These calculated values have been blurred a little, so none is exact

A magnesium atom occupying a hafnium lattice site neighboring an yttrium atom occupying a hafnium lattice site in ferroelectric orthorhombic HfO2 was studied in approximate HSE06, where its binding energy (positive if they attract) (Fermi level at the conduction band's bottom) equals -0.05 eV.